Estimated by a model fitted to DFT

1. trigonal Co₂AlSi₂ (011̄1) grown on α-Pt₂Si (100): surrogate r2SCAN+rVV10 work of separation 3.09 J/m²
2. hexagonal PdTe (0001) grown on CdSb-type ZnAs (001): surrogate r2SCAN+rVV10 (remark: this method failed a lab check: work of separation) work of separation 1.39 J/m²